Surrogate-model predictions

w-AlN, Si replacing an Al atom beside Na substituting for Al
functional: ML-estimated HSE06
remark: shallow levels aren't counted
+1/0 ionization level above the VBM: 0.76 eV

diamond, one Ag atom in place of a host C atom next to a single Mg atom replacing C
functional: ML-predicted HSE06
remark: shallow levels aren't counted
0/-1 ionization level above the VBM: 2 eV

HfO2 in Pca21, interstitial O atom with I on the O sublattice as its nearest neighbour
functional: ML-predicted HSE06
remark: shallow levels aren't counted
E(+5/+3) − E_VBM: 0.53 eV

α-quartz SiO2, Zn_Si-Fe_i complex
functional: ML-HSE06
remark: shallow levels aren't counted
+1/0 level relative to the VBM: 2.22 eV

hexagonal BN, nearest-neighbor pair of a Li interstitial and Nb substituting for B
functional: estimated HSE06
remark: shallow levels aren't counted
ε(+3/+2) − E_V: 1.03 eV

anatase (TiO2), Hf on Ti's site next to Li on Ti's site
functional: surrogate HSE06
remark: shallow levels aren't counted
E(+1/0) − E_VBM: 1.02 eV

HfZrO4 in Pc, lanthanum at a zirconium site next to selenium substituting for oxygen, an ordered alloy
functional: ML-HSE06
remark: shallow levels aren't counted
ε(+5/+3) above the valence band maximum: 0.92 eV

rutile GeO2, N_O substitution paired with interstitial nickel
functional: ML-predicted HSE06
remark: shallow levels aren't counted
E(+1/0) − E_VBM: 2.47 eV

β-Si3N4, Be at a Si site paired with a C atom occupying a N site
functional: ML-predicted HSE06
remark: shallow levels aren't counted
transition level above valence band (-2/-3): 3.99 eV

wurtzite GaN in P63mc, V_N defect and a single K interstitial side by side
functional: ML-predicted HSE06
remark: shallow levels aren't counted
+1/0 level, VBM-referenced: 2.54 eV

zinc-blende GaAs, Na at a Ga site paired with interstitial K
functional: ML-predicted HSE06
remark: shallow levels aren't counted
ε(0/-1) − E_V: 0.06 eV

InGaZnO4 in P2/m, K on Zn's site next to a vacancy of Zn, an ordered alloy
functional: surrogate HSE06
remark: shallow levels aren't counted
transition level above valence band (0/-2): 1.77 eV

zinc-blende GaSb, N-on-Sb substitution and Te at a site normally held by Sb on neighbouring sites
functional: ML-predicted HSE06
remark: shallow levels aren't counted
transition level above valence band (+1/-1): 0.72 eV

zinc-blende ZnTe, nearest-neighbor pair of yttrium substituting for zinc and a Br_Te substitution
functional: ML-estimated HSE06
remark: shallow levels aren't counted
+2/0 thermodynamic level (from VBM): 1.66 eV

zinc-blende AlAs, complex of Li substituting for Al and the Al vacancy
functional: estimated HSE06
remark: shallow levels aren't counted
transition level above valence band (0/-1): 0.63 eV

2H-MoS2 in P63/mmc, Li_i defect adjacent to interstitial Co
functional: ML-HSE06
remark: shallow levels aren't counted
transition level above valence band (+2/+1): 0.88 eV